Wherever a method is named below, the value is a machine-learned estimate of what it would give, not a calculation or measurement. Some random noise has been added.

The surrogate r²SCAN+rVV10 relaxed separation energy per unit area for an interface holding 8.2 atoms of F per square nanometre between Sc (0001) and B-terminated ZrB2 (0001) (aluminium diboride structure) (remark: this method has passed no lab check, and failed one on pairs that react) is 6.2 J m-2.
If surrogate DFT-HSE06 is used for the (Sc_Si–Co_i) defect complex in Si, the resulting binding energy (positive if they attract) (between neutral defects) is 2.02 eV.
If surrogate DFT-HSE06 is used for Mn on Si's site next to W on Si's site in diamond cubic Si (Fd-3m), the resulting complex binding energy (neutral pair from neutral constituents, > 0 is attractive) is 2.11 eV.
With exchange and correlation described by surrogate DFT-r2SCAN, the segregation energy (best interface site versus semiconductor bulk, negative values favour pile-up) for an extra Nb atom between lattice sites at the SiGe (001) face beneath a layer of WSi2 (remark: an idealized interface) is -2.4 eV.
Surrogate DFT-HSE06 predicts the binding energy (positive if they attract) (between neutral defects) for an Au_{Al}-Co_{Al} pair in wurtzite AlN to be 1.2 eV.
The value we adopt for the surrogate DFT-HSE06 E_bind for neutral pair from neutral constituents (> 0 is attractive) of Bi_F–Pd_i in cubic CaF2 is 5.94 eV.
Next is the nearest-neighbour configuration of substitutional Co on the Mo site and the Mn adatom in 1L MoSe2, where surrogate DFT-HSE06 puts the neutral complex binding energy at about 2.91 eV.
Here the pair binding energy (positive = bound) for neutral defects for the cobalt–chromium complex (Co(i)–Cr(Si)) in elemental silicon-I is given by surrogate DFT-HSE06 as 2.3 eV.
For the interface between Sb (0001) and CoSi2 (110) (fluorite structure) containing C at an areal density of 6.7 nm^-2 (remark: this method has passed no lab check, and failed one on pairs that react), surrogate r²SCAN+rVV10 gives the relaxed work of separation as about 0.4 J m-2.
We report the surrogate DFT-HSE06 binding energy of the complex (energy released on pairing) for neutral defects for Mn on Al's site next to interstitial Fe in zinc-blende AlAs (F-43m) as 1.9 eV.
Modelling the Ca_Ge–Cu_Ge center in Ge with surrogate DFT-HSE06, one finds that the complex binding energy (positive = bound) for neutral defects is about 2.4 eV.
